ML estimates for possibly hypothetical materials

SrLuAgSe2S (Cmcm), Fe on Lu's site
functional: ML-r2SCAN+rVV10 with HSE06 band edges
remark: further charges may be stable
(0/1-) charge transition level above the VBM: 0.9 eV

melt-quenched amorphous germanium-tellurium-sulfur (10 at.% Ge, 14 at.% Te and 76 at.% S)
functional: ML-r2SCAN+rVV10
remark: a learned potential made the glass
ΔE_form: 0.0 eV per atom

Cs2NbIBr5 (I4mm, no. 107)
functional: ML-r2SCAN+rVV10
hole effective mass m_p*: 7 m₀

melt-quenched amorphous aluminum-silicon-arsenic-tellurium (8 at.% Al, 13 at.% Si, 17 at.% As and 62 at.% Te)
functional: ML-r²SCAN
remark: a learned potential made the glass
low-frequency dielectric constant: 17

Ni2CuIn (I4/mmm)
functional: ML-r²SCAN
estimated band gap E_g: 0.0 eV

As4O3S3 (Cm, no. 8), (010) slab
functional: ML-r2SCAN+rVV10
E_surf: 0.3 J/m²

amorphous HfO2 with an IrNb metal gate
functional: ML-r²SCAN
remark: a learned potential made the glass
work of separation with slabs frozen at the interface geometry: 3.3 J/m²

Rb2Cr2US6 (C2/m), N on S's site
functional: ML-r2SCAN+rVV10 with HSE06 band edges
remark: further charges may be stable
(0/1-) charge transition level above the VBM: 1.0 eV

Zn3AsAt3 (Pm, no. 6), (100) slab, from the bulk band edges
functional: ML-HSE
valence band maximum below the vacuum level: 5.5 eV

C11H8N2OPbS (P-1, no. 2)
functional: ML-r²SCAN
electronic dielectric constant: 3.7

amorphous Zr76Hf12Lu12 oxide
functional: ML-r2SCAN+rVV10
remark: a learned potential made the glass
gravimetric density: 6.4 g/cm3

SrTiO3/LaAl0.5In0.5O3 on BiLuO3(001)
functional: an ML model of a dielectric-dependent hybrid + SOC
remark: this method failed a lab check
conduction band discontinuity ΔE_c (positive if higher in the second layer): 2.3 eV

Y6Re3Sb7CN6 (P-6m2, no. 187)
functional: ML-r2SCAN, from the Fermi surface
mean plasma energy ħω_p: 3.3 eV

MoP(0001) (P-6m2) covered by SrPd5(0001) (P6/mmm)
functional: ML-r2SCAN+rVV10
remark: this method failed a lab check
separation work: 4.6 J/m²

amorphous SiO2–HfO2 dielectric stack incorporating a layer of Th–Gd–O with cation fractions of 75% Th and 25% Gd
functional: ML-r²SCAN
remark: a learned potential made the glass; this method failed a lab check; the HfO2 is largely crystalline
V_th shift: -0.40 V

elemental tin (I4_1/amd, no. 141), dilute Ge impurity
functional: ML-r²SCAN
dissolution energy from the elemental solute: 0.5 eV

Ag4SeF (P2_1/m, no. 11), neutral F vacancy, F-rich
functional: ML-r²SCAN
energy of formation: 3.2 eV

Fe3InS6 (Pc, no. 7), (10-1) slab
functional: ML-r²SCAN
E_surf: 0.3 J/m²

Ba2CaBi2 (Cmc21)
functional: ML-r2SCAN+rVV10
electron effective mass m*: 0.4 m₀

LaPt2Zn3 (P6/mmm, no. 191)
functional: ML-r²SCAN
shear modulus G: 42 GPa

CaCuNiTe3 (P1, no. 1), neutral Te vacancy, Te-rich
functional: ML-r²SCAN
energy of formation: 1.4 eV

ZrNiAl (Imma, no. 74), (101) slab
functional: ML-RPBE
S adsorption energy (RPBE): -2.8 eV

β-AlGaO3/β-Al1.5In0.25Ga0.25O3 on β-Al0.5In0.25Ga1.25O3(001)
functional: an ML model of a dielectric-dependent hybrid + SOC
remark: this method failed a lab check
conduction band discontinuity ΔE_c (positive if higher in the second layer): 0.0 eV

ZrV2C3 (Immm, no. 71), (001) slab
functional: ML-r²SCAN
vacuum work function: 3.8 eV

Cs5ClF4 (C2/m, no. 12)
functional: ML-r2SCAN+rVV10
estimated band gap E_g: 5.5 eV

indium orthotantalate (I4/mmm, no. 139)
functional: ML-r²SCAN
ε_elec from r2SCAN: 4.5

CrMo4O15 (P1, no. 1)
functional: ML-r²SCAN
electron effective mass m*: 6 m₀

HoMo3B7 (Pnma, no. 62)
functional: ML-r²SCAN
Drude plasma frequency: 2.7 eV

K10Rb4HfSI16 (P-1, no. 2), (100) slab, from the bulk band edges
functional: ML-HSE
valence band maximum below the vacuum level: 5.6 eV

Pt15AlGa4 (P4/mmm), (111) surface
functional: an ML model of the study of adsorption in HSE06 (starting from r2SCAN's structures)
hydrogen adsorption energy calculated with the HSE06 hybrid functional: -0.8 eV

Mo(110) in contact with Sn-ended CaSnO3(010) (orthorhombic perovskite structure)
functional: ML-r2SCAN+rVV10 with HSE06 band edges
n-type barrier height: 0.7 eV

Ca2BSbO6 (P2_1/c, no. 14), Ca antisite on the B site
functional: ML-r2SCAN with HSE06 band edges
remark: further charges may be stable
(0/1-) charge transition level above the VBM: 1.4 eV